Surrogate-model predictions

Formula	Method	Remark	Work of separation [J/m²]
cubic Ir(110) deposited on rhombohedral MoS2(0001)	ML-predicted r²SCAN+rVV10	this method failed a lab check: work of separation	2
cubic HoMg(100) deposited on monoclinic ZrS3(001)	ML-predicted r²SCAN+rVV10	this method failed a lab check: work of separation	3.1
cubic YMg(100) deposited on SiO2(110) (I-42d)	ML-predicted r²SCAN+rVV10	this method failed a lab check: work of separation	2.7
orthorhombic MoGe2(001) deposited on monoclinic BiVO4(110)	ML-predicted r²SCAN+rVV10	this method failed a lab check: work of separation	1.5
Pb(001) coating on NbN(110) (rock salt structure)	ML-predicted r²SCAN+rVV10	this method has passed no lab check, and failed one on pairs that react	1.6
tetragonal TbVO4(100) deposited on orthorhombic CaSO4(001)	ML-predicted r²SCAN+rVV10	-	0.9
Au(001) coating on CaO(110) (rock salt structure)	ML-predicted r²SCAN+rVV10	this method failed a lab check: a work of adhesion's change between two substrates	1.3
hexagonal LaZn5(10-10) deposited on cubic InTe(100)	ML-predicted r²SCAN+rVV10	-	1.6
rhombohedral KPrTe2(10-14) deposited on cubic InSb(110)	ML-predicted r²SCAN+rVV10	-	0.4
Fm-3m YSe(100) on P21/c Pd7Se2(001)	ML-predicted r²SCAN+rVV10	-	2.4
orthorhombic NbB(010) deposited on tetragonal Ti4O5(001)	ML-predicted r²SCAN+rVV10	-	3.1
cubic TiC(100) deposited on hexagonal Tm(0001)	ML-predicted r²SCAN+rVV10	-	3.1
cubic NaH(100) deposited on monoclinic ZrS3(001)	ML-predicted r²SCAN+rVV10	-	0.3
tetragonal Ba2CaWO6(110) deposited on tetragonal BaCu2O2(001)	ML-predicted r²SCAN+rVV10	-	2
cubic TiRe(100) deposited on monoclinic BiVO4(010)	ML-predicted r²SCAN+rVV10	this method failed a lab check: work of separation	2.5
cubic Ni3Si(100) deposited on rhombohedral NaTmS2(10-14)	ML-predicted r²SCAN+rVV10	this method failed a lab check: work of separation	2